| Crystal | Space group | Functional | Intrinsic resistivity at 300 K [μΩ·cm] |
|---|---|---|---|
| V4ZnGa9 | Cmmm, #65 | ML-PBEsol + spin-orbit coupling | 39.4 |
| YAu6K2 | P4/mmm, #123 | ML-r2SCAN meta-GGA | 22.4 |
| Ca4YScN4 | P-3m1 | ML-DFT (PBEsol) | 16.3 |
| LaFe4Al8 | I4/mmm | ML-DFT (PBEsol) | 34.4 |
| Mn3GaB5 | P-62m, #189 | ML-DFT (PBEsol) | 35.2 |
| LiLaGaIr2 | R-3m, #166 | ML-r2SCAN meta-GGA | 37.3 |
| ZrNiSi2 | Pm | ML-r2SCAN meta-GGA | 30.4 |
| Pt6Sn5 | C2/c, #15 | ML-r2SCAN meta-GGA | 29.8 |
| Zr5Bi3As | P63/mcm, #193 | ML-PBEsol + spin-orbit coupling | 92 |
| Ca8Y4Cd9Pb3 | P4/mmm | ML-DFT (PBEsol) | 40.5 |
| Sc16IrC8 | P-3m1, #164 | ML-r2SCAN meta-GGA | 70 |
| Hf2P | Pnnm, #58 | ML-r2SCAN meta-GGA | 54 |
| ReMoRu | I4/mmm, #139 | ML-r2SCAN meta-GGA | 18.9 |
| FeCo2Sb6 | Pnnm, #58 | ML-r2SCAN meta-GGA | 42.7 |
| Y6MgInO2 | R-3, #148 | ML-r2SCAN meta-GGA | 77 |
| TaSn2 | P6/mmm, #191 | ML-r2SCAN meta-GGA | 39.8 |
| Nd2Ta9Zn17Te3 | Pmmn, #59 | ML-PBEsol + spin-orbit coupling | 79 |
| Au2RhSi | P63/mmc, #194 | ML-PBEsol + spin-orbit coupling | 17.4 |
| Ni8RuPt2 | P-1, #2 | ML-r2SCAN meta-GGA | 12.0 |
| In5Pb2O6 | P-31m | ML-r2SCAN meta-GGA | 41.0 |
| Nb4AlC3 MAX phase | - | ML-r2SCAN meta-GGA | 39.8 |
| VMn7C | P4/mmm, #123 | ML-r2SCAN meta-GGA | 48 |
| Ba3MnC3 | P-31m, #162 | ML-DFT (PBEsol) | 90 |
| MgRuO4 | Pnc2 | ML-DFT (PBEsol) | 108 |